Machine-learning estimates, not calculations

According to surrogate HSE06, a Cl-for-O substitution paired with the C interstitial (Cl(O)–C(i)) in bixbyite Sc2O3 (remark: shallow levels aren't counted) has a transition level above valence band (-2/-3) of 5.62 eV.